Estimates from a network trained on simulations for known or invented materials.

ML-DFT-r2SCAN predicts that Rb₂K₂Cd₃O₅ [#2] has a Tr(κL)/3 of the isotopically pure material at room temperature (BTE, r2SCAN functional) of 0.9 W/mK.
ML-DFT-r2SCAN predicts that Na₄AgGe₂PS₉ [#25] (temperature: 300) has a Tr(κL)/3 of the isotopically pure material at room temperature (BTE, r2SCAN functional) of 0.5 W/mK.
ML-DFT-r2SCAN predicts that Lu₂ScInO₆ [#113] (temperature: 300) has a Tr(κL)/3 of the isotopically pure material at room temperature (BTE, r2SCAN functional) of 6 W/mK.
ML-DFT-r2SCAN gives Cu₈Ga₇NbO₁₆ [#1] a Tr(κL)/3 of the isotopically pure material at room temperature (BTE, r2SCAN functional) of 2.1 W/mK.
ML-DFT-r2SCAN gives MnAmSbO6 [P-31c] (at 300 K) an isotopically pure κph of 9 W/mK.
ML-DFT-r2SCAN predicts that BiSbSiO₆ [#9] (temperature: 300) has a Tr(κL)/3 of the isotopically pure material at room temperature (BTE, r2SCAN functional) of 4 W/mK.
ML-DFT-r2SCAN predicts that HgTaO3 [P4mm] (temperature: 300) has a Tr(κL)/3 of the isotopically pure material at room temperature (BTE, r2SCAN functional) of 4 W/mK.
ML-DFT-r2SCAN predicts that Li₃TaS₄ [#215] has a Tr(κL)/3 of the isotopically pure material at room temperature (BTE, r2SCAN functional) of 2.3 W/mK.
ML-DFT-r2SCAN predicts that Mg₅As₂Se₂O₁₄ [#19] has a Tr(κL)/3 of the isotopically pure material at room temperature (BTE, r2SCAN functional) of 2.9 W/mK.
ML-r²SCAN+rVV10 gives Ag₂ScBTe₄ [#122] (temperature: 300) a Tr(κL)/3 of the isotopically pure material at room temperature (BTE, r2SCAN functional) of 0.6 W/mK.
ML-r²SCAN+U gives HfMg6Ti3Sn2O18 [P-4] (at 300 K) an isotopically pure κph of 7 W/mK.
ML-DFT-r2SCAN gives Ba₂Ca₄Ti₉O₂₄ [#5] a Tr(κL)/3 of the isotopically pure material at room temperature (BTE, r2SCAN functional) of 2.2 W/mK.